None of the values below was calculated or measured; each is a machine-learned estimate of what the named method would yield. Some random noise has been added.

Method: ML-predicted r2SCAN; property: segregation energy (negative when the best interface site is more stable than a site inside the semiconductor); structure: the O interstitial at the interface between HfN and SiGe(110) (remark: an idealized interface); value: -2.8 eV.
In the ML-predicted r2SCAN+rVV10 description of Nb(110) on ilmenite-type MgTiO3(10-14) with 1.1e15 atoms/cm² of H between them (remark: this method failed a lab check: a work of adhesion's change between two substrates), the relaxed work of adhesion is 1.3 J/m².
With exchange and correlation described by ML-predicted r2SCAN, the relaxed work of adhesion for the interface between In(101) and lithium niobate-type LiNbO3(11-20) containing 1.1e15 atoms/cm² of B (remark: not checked against measurements) is 0.7 J/m².
Next is the first-neighbour pair formed by Bi occupying one O site and Au on the Si sublattice in α-quartz SiO2 (remark: all defects neutral), where ML-predicted HSE06 puts the pair binding energy at 5.2 eV.
ML-predicted HSE06 binding energy for a single Bi atom replacing N directly beside Na substituting for Al in AlN (remark: all defects neutral): 3.0 eV.
In ML-predicted HSE06, the complex binding energy (sum of the two neutral formation energies minus that of the neutral pair) associated with the 1NN complex of the B interstitial with N occupying one O site in Al2O3 (C2/m) is about 5.7 eV.
For Ti occupying one Mo site immediately neighbouring Na on the Mo sublattice in monolayer MoSe2, the neutral-pair binding energy (positive when the pair is more stable than its separate neutral parts) at the ML-predicted HSE06 level of theory is 0.8 eV.
For Bi(0001) bonded to Ti-ended 211 MAX-type Ti2AlN(0001) with 13.1 atoms/nm² of B in between (remark: this method has passed no lab check, and failed one on pairs that react), the ML-predicted r2SCAN+rVV10 separation energy per unit area (after relaxation, impurity kept on the side that minimizes the energy) is 1.17 J/m².
With exchange and correlation described by ML-predicted r2SCAN, the dopant segregation energy (best interface site relative to the semiconductor interior, negative if the interface is preferred) for substitutional Te on the Ge site sitting between the MgGa2 film and the Ge(001) surface (remark: an idealized interface) is -1.8 eV.
ML-predicted r2SCAN+rVV10 relaxed film-substrate work of separation for PtCoO2(11-20) (delafossite structure) covered first with 11.3 atoms of S per square nanometre and then with CuPd(110) (remark: this method has passed no lab check, and failed one on pairs that react): 1.7 J/m².
Method: ML-predicted HSE06; property: defect-defect binding energy; structure: Hf substituting for Ge immediately neighbouring a single Ge vacancy in SiGe, ordered as zinc blende (the real alloy is random) (remark: all defects neutral); value: about 2.7 eV.
With exchange and correlation described by ML-predicted r2SCAN, the relaxed work of separation (impurity left on the energetically preferred surface) for Au(111) bonded to B-ended aluminium diboride-type NbB2(0001) with F at 12.0 atoms per nm² in between (remark: not checked against measurements) is 0.18 J/m².
In ML-predicted r2SCAN+rVV10, the impurity-modified work of separation associated with Ag(111) on rock salt-type TiN(110) with C impurities at 5.3e14 cm⁻² trapped beneath the film (remark: this method has passed no lab check, and failed one on pairs that react) is 1.46 J/m2.
The ML-predicted r2SCAN functional places the relaxed work of adhesion for the interface between Pt(001) and monoclinic tungsten trioxide-type WO3(001) containing 8.3e14 atoms/cm² of N (remark: not checked against measurements) at about 0.3 J/m².
Evaluating the pair stabilization energy (energy saved by combining two neutral defects into a neutral complex) for a defect pair in ZnO (P63mc) with interstitial Sc next to Cr substituting for Zn with ML-predicted HSE06 gives 0.1 eV.
For the neutral-pair binding energy for La substituting for C in the first coordination shell of Ag at a site normally held by C in C (Fd-3m), the ML-predicted HSE06 value is 0.5 eV.
The ML-predicted r2SCAN result for the interfacial dopant segregation energy of P substituting for Si at an interface site in the Sb/Si(001) stack (remark: an idealized interface) is -0.4 eV.
